Estimated by a model fitted to DFT

Task: estimate the estimated HSE06 result for an oxygen atom at an interstitial site beside interstitial nickel in monoclinic HfO2 [P21/c].
Answer: binding energy (positive if they attract) (between neutral defects) 2.23 eV